formula & functional & remark & conduction-edge offset (barrier for electrons) [eV] \\
\hline
SiGe with an a-Dy0.7Be0.3O1.35 overlayer & ML-r2SCAN with hybrid band edges & a learned potential made the glass; this method failed a lab check; 4f levels left out & 2.31 \\
single-layer WSe2 with an a-Nb0.9Ti0.1O2.45 overlayer & ML-r2SCAN with hybrid band edges & a learned potential made the glass; this method failed a lab check & -0.50 \\
single-layer MoTe2 with an a-Ti0.9Mg0.1O1.9 overlayer & ML-r2SCAN with hybrid band edges & a learned potential made the glass; this method failed a lab check & 0.01 \\
Ge with an a-Zn0.8Hf0.2O1.2 overlayer & ML-r2SCAN with hybrid band edges & a learned potential made the glass; this method failed a lab check & 0.75 \\
single-layer MoS2 with an a-Si0.7P0.3O2.15 overlayer & ML-r2SCAN with hybrid band edges & a learned potential made the glass; this method failed a lab check & 3.02 \\
GaN with an a-B0.8Ba0.2O1.4 overlayer & ML-r2SCAN with hybrid band edges & a learned potential made the glass; this method failed a lab check & 3.34 \\
Si with an a-Hf0.6Zr0.4O2 overlayer & ML-r2SCAN with hybrid band edges & a learned potential made the glass; this method failed a lab check & 1.31 \\
4H-SiC with an a-LuO1.29N0.14 overlayer & ML-r2SCAN with hybrid band edges & a learned potential made the glass; this method failed a lab check & -0.09 \\
4H-SiC with an a-Zn0.6Nd0.4O0.73N0.31 overlayer & ML-r2SCAN with hybrid band edges & a learned potential made the glass; this method failed a lab check; 4f levels left out & -1.07 \\
GaN with an a-Ti0.9Mg0.1O1.38N0.35 overlayer & ML-r2SCAN with hybrid band edges & a learned potential made the glass; this method failed a lab check & 0.25 \\
4H-SiC with an a-Sn0.8Sc0.2O1.9 overlayer & ML-r2SCAN with hybrid band edges & a learned potential made the glass; this method failed a lab check & -1.64 \\
Ge with an a-Ta0.6Ga0.4O2.1 overlayer & ML-r2SCAN with hybrid band edges & a learned potential made the glass; this method failed a lab check & 1.88 \\